Surrogate-model predictions

We ran surrogate HSE06 on an extra Mn atom between lattice sites directly beside Al occupying one Si site in β-Si3N4 in P63/m (remark: shallow levels aren't counted) and found that its +1/0 charge-state transition energy above the VBM is 2.44 eV.
We ran ML-HSE06 on N on Si's site next to P on C's site in 4H-SiC (remark: shallow levels aren't counted) and found that its +1/0 ionization level above the VBM is 1.72 eV.
We ran estimated HSE06 on a complex of a Ca_La substitution and a Cu_La substitution in rhombohedral LaAlO3 in R-3c (remark: shallow levels aren't counted) and found that its ε(0/-1) above the valence band maximum is 0.52 eV.
When the Cu_i-Mn_i complex in wurtzite GaN is calculated with surrogate HSE06 (remark: shallow levels aren't counted), the 0/-1 thermodynamic level (from VBM) is 3.12 eV.
We ran ML-estimated HSE06 on C on O's site next to interstitial O in quartz (SiO2) in P3221 (remark: shallow levels aren't counted) and found that its -1/-2 ionization level above the VBM is 6.69 eV.
When tantalum replacing a hafnium atom beside substitutional beryllium on the hafnium sublattice in polar orthorhombic HfO2 is calculated with surrogate HSE06 (remark: shallow levels aren't counted), the energy of the -6/-7 transition above the valence band top is 5.94 eV.
We ran surrogate HSE06 on K in place of one Al atom paired with substitutional Sr on the Al sublattice in alpha-Al2O3 in R-3c (remark: shallow levels aren't counted) and found that its transition level for 0/-1 relative to the VBM is 1.45 eV.
We ran ML-HSE06 on Sn on Zr's site next to Y on Zr's site in monoclinic ZrO2 (remark: shallow levels aren't counted) and found that its position of the +1/0 level above the VBM is 0.36 eV.
We ran ML-estimated HSE06 on the F_As substitutional defect directly beside a vacant Ga site in zinc-blende GaAs (remark: shallow levels aren't counted) and found that its transition level above valence band (0/-1) is 0.25 eV.
When substitutional La on the Al site complexed with the vanadium interstitial in aluminium arsenide is calculated with ML-HSE06 (remark: shallow levels aren't counted), the (+/0) CTL above the VBM is 1.77 eV.
When a single Mg atom replacing Si next to Ni at an interstitial site in diamond cubic Si is calculated with ML-HSE06 (remark: shallow levels aren't counted), the transition level for 0/-1 relative to the VBM is 0.72 eV.
When the Zn_B-Fe_i pair in bulk hexagonal BN is calculated with ML-estimated HSE06 (remark: shallow levels aren't counted), the transition level above valence band (0/-1) is 4.62 eV.